Values estimated by a neural network for real and hypothetical materials:

Formula, Space group, Case, Functional, Remark, Result
Hf5Al11FeMo, R-3m, -, ML-r2SCAN, -, shear modulus 97 GPa
Pa3HfZn2Au6, P6/mmm, "neutral vacant zinc site, Zn-rich", ML-r2SCAN, -, formation energy E_f 1.39 eV
a-Ho0.7Ti0.3O1.2N0.3 on ML MoS2, -, -, ML-r²SCAN with hybrid band edges, a learned potential made the glass; this method failed a lab check; 4f levels left out, barrier height for electrons going from MoS2 to Ho0.7Ti0.3O1.2N0.3 2.53 eV
diamond(111)/NbB2 interface, -, -, ML-r²SCAN with HSE06 band edges, this method failed a lab check, electron barrier height 4.36 eV
CoP3 skutterudite, -, tellurium-for-phosphorus substitution, ML-HSE06, further charges may be stable, acceptor level (0/-1) above E_v 0.20 eV
Ca3As(100) surface, Cmcm, -, ML-r2SCAN, -, workfunction 2.75 eV
BaMgAg4Zn2, R-3m, -, ML-r2SCAN, -, shear modulus 17.5 GPa
Li2TaN3, P2/c, -, ML-r2SCAN, -, E_f -0.92 eV/atom
CsClF6, R-3m, -, ML-r2SCAN, -, total (electronic + ionic) dielectric constant 6.19
MgZn3Te4, Pmmn, (010) surface, ML-r2SCAN, -, γ_surf 0.25 J m⁻²
Bi3Se4(0001) grown on orthorhombic SrZrO3(001), -, -, ML-r²SCAN+rVV10, this method failed a lab check, work per unit area to separate the interface into two free surfaces 0.41 J m⁻²
Sr3B2F12, Ia-3d, -, ML-HSE06, -, predicted E_g 9.49 eV
Cs3Cd2Br3Cl4, Immm, -, ML-HSE06, -, predicted E_g 3.34 eV
amorphous Ge80Si20 oxynitride with 70% N, -, -, ML-r²SCAN+rVV10, a learned potential made the glass, formation energy -0.84 eV/atom
Nb10V5Fe9Rh6, Pnnm, -, ML-r2SCAN, -, E_f -0.22 eV/atom
AgIrGa2, P21/m, -, ML-r2SCAN, -, plasma frequency ω_p 4.84 eV
LiPdIn2, Fm-3m, -, ML-r2SCAN, -, electron-phonon resistivity at 300 K 8.9 micro-ohm cm
GaAs1−xSbx (x = 0.1875)/AlAs1−xPx (x = 0.4375) heterostructure (substrate: AlAs0.75Sb0.25(001)), -, -, ML-HSE06 with spin–orbit coupling, this method failed a lab check, barrier height for electrons going from GaAs0.8125Sb0.1875 to AlAs0.5625P0.4375 0.04 eV
"amorphous silicon scandium aluminum oxynitride (Sc/(Si+Sc+Al) = 0.27, Al/(Si+Sc+Al) = 0.1, N/(N+O) = 0.26)", -, -, ML-r2SCAN, a learned potential made the glass, formation energy -2.59 eV/atom
CrMn3As4, Im-3m, -, ML-r2SCAN, -, plasma frequency ω_p 5.01 eV
amorphous Si0.77W0.14Y0.09O2.1, -, -, ML-r2SCAN, a learned potential made the glass, DC dielectric constant 5.32
Sr2SnO4, I4/mmm, -, ML-r2SCAN, without LO-TO splitting, top zone-centre optical mode 697 cm⁻¹
ordered Ta1.5Nb0.5N3, Fmm2, -, ML-r2SCAN, -, electron-phonon resistivity at 300 K 82 micro-ohm cm
"a-ZrO2 covered by crystalline Ta3Pt, with 4.5 interfacial O atoms per nm²", -, -, ML-r2SCAN, a learned potential made the glass; this method failed a lab check, effective work function (EWF) 3.92 eV